## Ru2P/GaN (000-1)
ML-r2SCAN results
interface energy: 1.76 J/m²

## Pd2As/ZnTe (110)
ML-r2SCAN results
interface energy: 0.67 J/m²

## Ta2Se/4H-SiC (000-1)
ML-r2SCAN results
interface energy: 1.21 J/m²

## VNi2Ga/CdTe (110)
ML-r2SCAN results
interface energy: 0.88 J/m²

## Zr2Rh/CdSe (10-10)
ML-r2SCAN results
interface energy: -0.45 J/m²

## YC2 on SiGe(001)
ML-r2SCAN results
interface energy: 0.07 J/m²

## Hf2Ga/InGaP2 (110)
ML-r2SCAN results
interface energy: -0.09 J/m²

## TiGa3 on Ge(110)
ML-r2SCAN results
interface energy: 1.00 J/m²

## PdSn3/O-terminated diamond (100)
ML-r2SCAN results
interface energy: -1.69 J/m²

## PdGa5 on c-BN(001)
ML-r2SCAN results
interface energy: 4.17 J/m²

## Au/AlGaSb2 (001)
ML-r2SCAN results
interface energy: -0.02 J/m²

## Tb on AlSb(110)
ML-r2SCAN results
interface energy: -1.78 J/m²

## Ti2Ga/AlN (10-10)
ML-r2SCAN results
interface energy: 1.78 J/m²

## Ta2C/SiGe (110)
ML-r2SCAN results
interface energy: 1.22 J/m²

## HfPt3 on c-BN(001)
ML-r2SCAN results
interface energy: 4.35 J/m²

## NbGe2 on BP(001)
ML-r2SCAN results
interface energy: 1.59 J/m²

## TaNi3/diamond (100)
ML-r2SCAN results
interface energy: 3.82 J/m²

## ScAg4/Ge (100)
ML-r2SCAN results
interface energy: 0.35 J/m²

## Ta/AlGaSb2 (001)
ML-r2SCAN results
interface energy: 0.75 J/m²

## Y5Si3/6H-SiC (0001)
ML-r2SCAN results
interface energy: 1.53 J/m²

## VIr3 on ZnO(000-1)
ML-r2SCAN results
interface energy: 1.69 J/m²

## SrSi on diamond(001)
ML-r2SCAN results
interface energy: 4.00 J/m²

## K/Ge (110)
ML-r2SCAN results
interface energy: 0.18 J/m²

## PdPb2/Ga2AsSb (110)
ML-r2SCAN results
interface energy: 0.48 J/m²

## SrSi/Ge (100)
ML-r2SCAN results
interface energy: -0.14 J/m²

## ZrMo2/4H-SiC (0001)
ML-r2SCAN results
interface energy: 0.44 J/m²

## Nb6C5/InAs (100)
ML-r2SCAN results
interface energy: 1.13 J/m²

## LaPd5 on AlAs(110)
ML-r2SCAN results
interface energy: 0.00 J/m²

## ErGa3/β-Ga2O3 (-201)
ML-r2SCAN results
interface energy: -1.83 J/m²

## ScRu/GaN (000-1)
ML-r2SCAN results
interface energy: 0.84 J/m²

## PtZn on GaAs(001)
ML-r2SCAN results
interface energy: 0.90 J/m²

## Ti3Cu4 on InAs(001)
ML-r2SCAN results
interface energy: -0.28 J/m²